# A fitted model's guesses for possibly hypothetical materials (not first-principles results)

crystal  space group  system  method  remark  result
O9 Pb3 Sn2 Zr1  Cm  -  ML-HSE  -  ε_inf 5.12
K2In3BiSe6S  P1  Bi and In on each other's sites, charge: 0  ML-r2SCAN+rVV10  -  ΔE for site exchange of a nearby atom pair 0.81 eV
interface of β-Ga0.75Al1.25O3 with β-Al1.25In0.25Ga0.5O3 (substrate: β-Al0.25In0.25Ga1.5O3(010))  -  -  an ML model of a dielectric-dependent hybrid + SOC  this method failed a lab check  VBO (β-Al1.25Ga0.75O3 relative to β-Al1.25In0.25Ga0.5O3) 0.09 eV
K2CrO3  Cmc21  -  ML-r²SCAN  -  κL (avg., isotopically pure, 300 K, r2SCAN-BTE) 1.55 W/m·K